Compound, Symmetry, Method, Mean electron mass [electron masses]
C9H20Cl2As2O5Ir, P-1, ML-r²SCAN+rVV10, 16.1